Machine-learning estimates for known or invented materials (not simulated directly):

Calculations on Hf5Si3 on Si(001), with segregated Pd with ML-r2SCAN yield an interface energy of 0.69 J/m². With ML-r2SCAN, we obtain for an Y3Au2 contact to BeTe (001) an interface energy of -0.81 J/m². With ML-r2SCAN, we obtain for a PdBi2 contact to GaN (10-10) an interface energy of 1.67 J/m². Calculations on a NiAs contact to diamond (111) with ML-r2SCAN yield an interface energy of 3.46 J/m². With ML-r2SCAN, we obtain for a HfOs contact to O-terminated diamond (111) an interface energy of -5.48 J/m². With ML-r2SCAN, we obtain for a RuO2 contact to CdZnTe2 (001) an interface energy of -0.27 J/m². Calculations on a Hf2Ga3 contact to GaP (001) with ML-r2SCAN yield an interface energy of 0.69 J/m². With ML-r2SCAN, we obtain for a PdSn4 contact to CdSe (10-10) an interface energy of 0.45 J/m².